V2AlC(0001) [P6_3/mmc]/CaSO4(001) [Cmcm] contact
functional: ML-r²SCAN+rVV10 with HSE06 band edges
remark: this method failed a lab check
n-type SBH: 2.67 eV

ZrS(001) [P4/nmm]/YCuO2(10-10) [P6_3/mmc] contact
functional: ML-r²SCAN+rVV10 with HSE06 band edges
remark: this method failed a lab check
n-type SBH: 1.23 eV

Y4C5(010) [Pbam]/GaSb(111)B [F-43m] contact, fit 3
functional: ML-r²SCAN+rVV10 with HSE06 band edges
remark: this method failed a lab check
n-type SBH: 0.52 eV

TiAl(110) [P4/mmm]/AuI(001) [P4_2/ncm] contact
functional: ML-r²SCAN+rVV10 with HSE06 band edges
remark: this method failed a lab check
n-type SBH: 1.53 eV

I-43d Cu15Si4(100) on Fm-3m NaH(100), fit 2
functional: ML-r²SCAN+rVV10 with HSE06 band edges
remark: this method failed a lab check
n-type SBH: 1.93 eV

P-6m2 NbN(10-10) on P63mc GaN(10-10)
functional: ML-r²SCAN+rVV10 with HSE06 band edges
remark: this method failed a lab check
n-type SBH: 1.48 eV

Pt2Si(112) [I4/mmm]/InSe(0001) [P-6m2] contact
functional: ML-r²SCAN+rVV10 with HSE06 band edges
remark: this method failed a lab check
n-type SBH: 0.04 eV

MoP(10-11) [P-6m2]/SrF2(111) [Fm-3m] contact
functional: ML-r²SCAN+rVV10 with HSE06 band edges
remark: this method failed a lab check
n-type SBH: 2.95 eV

Fm-3m Co2MnSi(110) on R-3m Bi2Te2Se(0001)
functional: ML-r²SCAN+rVV10 with HSE06 band edges
remark: this method failed a lab check
n-type SBH: -0.76 eV

Al(111) [Fm-3m]/CaMg2N2(0001) [P-3m1] contact
functional: ML-r²SCAN+rVV10 with HSE06 band edges
remark: this method failed a lab check
n-type SBH: 1.88 eV

Pm-3m NiAl(111) on Fm-3m RbF(100)
functional: ML-r²SCAN+rVV10 with HSE06 band edges
remark: this method failed a lab check
n-type SBH: 1.31 eV

Fm-3m LaMg3(100) on Fm-3m CdF2(111)
functional: ML-r²SCAN+rVV10 with HSE06 band edges
remark: this method failed a lab check
n-type SBH: 0.05 eV

Ru(0001) [P6_3/mmc]/SrMg2Bi2(0001) [P-3m1] contact
functional: ML-r²SCAN+rVV10 with HSE06 band edges
remark: this method failed a lab check
n-type SBH: 0.16 eV

YIr2(110) [Fd-3m]/SrZn2As2(0001) [P-3m1] contact
functional: ML-r²SCAN+rVV10 with HSE06 band edges
remark: this method failed a lab check
n-type SBH: 0.61 eV

W(110) [Im-3m]/KCl(100) [Fm-3m] contact, fit 2
functional: ML-r²SCAN+rVV10 with HSE06 band edges
remark: this method failed a lab check
n-type SBH: 2.19 eV

Ho(0001) [P6_3/mmc]/AgAlTe2(101) [I-42d] contact
functional: ML-r²SCAN+rVV10 with HSE06 band edges
remark: this method failed a lab check; 4f levels left out
n-type SBH: 0.70 eV